ML-r2SCAN+rVV10 with HSE06 band edges gives the rhombohedral Fe$_2$O$_3$(01$\bar{1}$2)/tetragonal CuBSe$_2$(101) interface, fit 2 a VBM of the film relative to the substrate of -1.9 eV.
ML-r2SCAN with HSE06 band edges predicts that fluorine replacing oxygen in ZnGe$_4$(AsO$_4$)$_6$ [R$\bar{3}$] (remark: further charges may be stable) has a (0/-1) defect level above the top of the valence band of 3.5 eV.
ML-r²SCAN predicts that GaMo on top of a-Al$_2$O$_3$ (remark: a learned potential made the glass) has an ideal work of separation with unrelaxed surfaces of 0.7 J/m².
ML-r²SCAN gives SrTiO$_3$ [R$\bar{3}$] (at T = 300 K) an isotopically pure lattice thermal conductivity of 4 W/m-K.
ML-r²SCAN gives the (201) surface of Y3MgIn2 [P4/mmm] an electron work function of 3.5 eV.
ML-r²SCAN predicts that the (10-12) surface of SrZr5Zn5Ir3 [P-3m1] has an electron work function of 3.5 eV.
ML-r2SCAN, quasi-harmonic to first order gives Zr16CdN8 [I41/amd] an α$_V$/3 at 300 K (r2SCAN) of 6 ppm/K.
ML-r²SCAN predicts that non-crystalline Ag$_{30}$Ba$_{18}$Ge$_{23}$S$_{29}$ (remark: a learned potential made the glass) has a low-frequency dielectric constant of 20.
ML-r2SCAN+U gives CoAl$_3$O$_6$ (210) [Pc] an ionization potential of 6.5 eV.
ML-HSE gives Ag$_3$CaMg$_2$F$_9$ [P$\bar{3}$m1] an estimated bandgap energy of 4.2 eV.
ML-r2SCAN+rVV10 with HSE06 band edges predicts that monolayer SnS2 on Pd(111) (remark: this method failed a lab check) has an electron barrier height of 0.4 eV.
ML-r²SCAN gives the (001) surface of SrMgHfSe4 [Pnma] an ionization potential of 5.8 eV.
ML-r²SCAN predicts that Y$_4$Ga$_5$CuAg$_{13}$ [Cmmm] has a modulus of rigidity of 33 GPa.
ML-r²SCAN predicts that Mo$_2$MnIn [P4/mmm] has a modulus of rigidity of 76 GPa.
ML-r²SCAN gives Ca$_2$Rh$_2$Sn$_3$ [C2/m] an intraband plasma frequency of 4.0 eV.
ML-r²SCAN gives the (22-1) surface of Ca3Ti16CuO36 [Cm] a surface energy per unit area of 0.9 J/m².
ML-r2SCAN+rVV10 gives non-crystalline As$_{21}$Te$_{79}$ (remark: a learned potential made the glass) a ΔE$_f$ of 0.1 eV per atom.
ML-r2SCAN+D3 gives amorphous Ga18S82 (remark: a learned potential made the glass) a formation energy E$_f$ of -0.2 eV per atom.
ML-r2SCAN+D3 predicts that non-crystalline Ga$_8$Se$_{50}$Si$_{16}$Te$_{26}$ (remark: a learned potential made the glass) has a formation energy E$_f$ of -0.2 eV per atom.
ML-r²SCAN predicts that AcGaN$_2$ [Pmmn] has a K$_0$ of 137 GPa.
ML-r²SCAN predicts that Pb$_2$InTaO$_6$ [C2/m] (remark: without LO-TO splitting) has a highest phonon wavenumber at q = 0 (without LO–TO splitting) of 801 cm⁻¹.
ML-r²SCAN gives Ga in Cu at 800 K a free energy of grain boundary segregation of -0.2 eV.
ML-r2SCAN+U predicts that PaVO$_5$ [Pbcm] has an electron effective mass m* of 2.7 m₀.
ML-r²SCAN gives a dilute Al solute in Cu a heat of solution with respect to the pure elemental solute of -0.8 eV.